1. MoHf3Ga4 (#65), neutral vacancy on the gallium sublattice (V(Ga)), under gallium-rich conditions: ML-DFT-r2SCAN ΔEf 1.9 eV
2. Ba7FeS8 (#225), neutral vacancy on the sulfur sublattice (V(S)), under sulfur-rich conditions: ML-r2SCAN+rVV10 ΔEf 4.4 eV
3. Sr4Sb4Ir2Au3 (#7), neutral vacancy on the antimony sublattice (V(Sb)), under antimony-rich conditions: ML-DFT-r2SCAN ΔEf 2.3 eV
4. Sr13Ga3Al8Ta8O48 (#216), neutral vacancy on the oxygen sublattice (V(O)), under oxygen-rich conditions: ML-r2SCAN+U ΔEf 5.6 eV
5. C6H6N4O8 (P-1), neutral C vacancy, C-rich: ML-DFT-r2SCAN ΔEf 0.7 eV
6. TiNiP (#62), neutral vacancy on the phosphorus sublattice (V(P)), under phosphorus-rich conditions: ML-DFT-r2SCAN ΔEf 3.7 eV
7. SnNbSe3 (#221), neutral vacancy on the selenium sublattice (V(Se)), under selenium-rich conditions: ML-DFT-r2SCAN ΔEf 1.5 eV
8. Ba4RuO6 (#167), neutral vacancy on the barium sublattice (V(Ba)), under barium-rich conditions: ML-DFT-r2SCAN ΔEf 3.8 eV
9. Zn2RuTiO6 (#12), neutral vacancy on the oxygen sublattice (V(O)), under oxygen-rich conditions: ML-DFT-r2SCAN ΔEf 3.7 eV
10. Pr6Ge3SeS2 (#12), neutral vacancy on the sulfur sublattice (V(S)), under sulfur-rich conditions: ML-DFT-r2SCAN ΔEf 5.1 eV
11. Sr4CaYCo3Si4 (#1), neutral vacancy on the yttrium sublattice (V(Y)), under yttrium-rich conditions: ML-DFT-r2SCAN ΔEf 2.6 eV
12. AgLiHgSiSe4 (#82), neutral vacancy on the lithium sublattice (V(Li)), under lithium-rich conditions: ML-DFT-r2SCAN ΔEf 2.7 eV